Properties predicted by machine learning for possibly hypothetical materials (not simulated directly):

Mg2Sn2As3P in C2/c
functional: ML-r2SCAN, quasi-harmonic to first order
mean linear thermal expansion coefficient at room temperature from r2SCAN: 5 ppm/°C

intermetallic NbNi3 in P21/c
functional: ML-DFT (r2SCAN)
mean linear CTE at room temperature: 9 ppm/°C

yttrium niobium germanide (YNbGe2) in R3m
functional: ML-r2SCAN, quasi-harmonic to first order
mean linear thermal expansion coefficient at room temperature from r2SCAN: 9 ppm/°C

Mg4Te3S in P1
functional: ML-DFT (r2SCAN)
mean linear CTE at room temperature: 6 ppm/°C